Estimates from a network trained on simulations for materials that may not exist (not first-principles results)

Ag₃RhCl₆ (No. 14)
functional: ML-r²SCAN and HSE06
static dielectric constant κ: 7.7

monoclinic arsenic triselenide (010)/trigonal calcium magnesium nitride (0001) interface
functional: ML-r²SCAN+rVV10 with HSE06 band edges
band offset VBM(As₂Se₃) − VBM(CaMg₂N₂): -0.84 eV